Surrogate-model predictions for known or invented materials

ML-r²SCAN+rVV10 run on Sr3SnBr8 (C222, orthorhombic) finished: effective hole mass = 2.16 m_0
ML-DFT-r2SCAN run on Sr4UGa3O12 (R-3m, rhombohedral) finished: effective hole mass = 2.48 m_0
ML-DFT-r2SCAN run on Na2TiO3 (Pca21) finished: effective hole mass = 6.2 m_0
ML-r²SCAN+rVV10 run on C2H8Mn2N2S2 (Pbca, orthorhombic) finished: effective hole mass = 5.7 m_0
ML-r²SCAN+U run on PbCo(SO4)2 (R-3, rhombohedral) finished: effective hole mass = 6.3 m_0
ML-DFT-r2SCAN run on TiSn15H64 (P1, triclinic) finished: effective hole mass = 4.7 m_0
ML-r²SCAN+rVV10 run on Na4Ge(P2S6)2 (C2/c) finished: effective hole mass = 3.5 m_0
ML-r²SCAN+rVV10 run on Lu2Ta4Co2S15 (P21, monoclinic) finished: effective hole mass = 3.9 m_0
ML-r²SCAN+rVV10 run on SrTcO4I (C2/m) finished: effective hole mass = 1.98 m_0
ML-DFT-r2SCAN run on Ag2PdI4 (Cmce, orthorhombic) finished: effective hole mass = 0.93 m_0
ML-r²SCAN+rVV10 run on S10H9Bi2As3O (P-1, triclinic) finished: effective hole mass = 2.85 m_0
ML-r²SCAN+rVV10 run on Zn3LaScS6 (R-3c, rhombohedral) finished: effective hole mass = 1.02 m_0
ML-DFT-r2SCAN run on Bi3Ca2As3O14 (R-3m, rhombohedral) finished: effective hole mass = 2.18 m_0
ML-DFT-r2SCAN run on CuMg14AlO16 (P4/mmm, tetragonal) finished: effective hole mass = 4.2 m_0
ML-r²SCAN+U run on Al3Fe5B6O19 (P4212, tetragonal) finished: effective hole mass = 30.6 m_0
ML-r²SCAN+rVV10 run on Rb3TaTe4 (I-43m, cubic) finished: effective hole mass = 0.93 m_0
ML-r²SCAN+rVV10 run on CuIn5Te8 (P-42m, tetragonal) finished: effective hole mass = 0.77 m_0
ML-DFT-r2SCAN run on Ba2AlTaO6 (Fm-3m) finished: effective hole mass = 1.95 m_0
ML-r²SCAN+rVV10 run on MoO3Br (P1, triclinic) finished: effective hole mass = 1.07 m_0
ML-DFT-r2SCAN run on Rb3La2Mg3PaO10 (P-3m1, trigonal) finished: effective hole mass = 3.3 m_0
ML-r²SCAN+rVV10 run on Tl2Pt3S4 (Fmmm) finished: effective hole mass = 0.79 m_0
ML-DFT-r2SCAN run on AgRuF4 (I41md, tetragonal) finished: effective hole mass = 5.9 m_0
ML-DFT-r2SCAN run on Ba2CaAlO4F (Fmmm, orthorhombic) finished: effective hole mass = 2.08 m_0
ML-r²SCAN+U run on NiSe2O5 (Pbcn, orthorhombic) finished: effective hole mass = 2.16 m_0